melt-quenched amorphous Ge₂₆Si₁₃Sb₄Te₅₇ was studied in ML-r²SCAN (remark: a learned potential made the glass), where its static dielectric constant equals 21.1. Within ML-r²SCAN, melt-quenched amorphous Ge₀.₉₄Y₀.₀₆O₁.₁₁₁N₀.₅₇₂ (remark: a learned potential made the glass) is found to have a static dielectric constant of 9.5.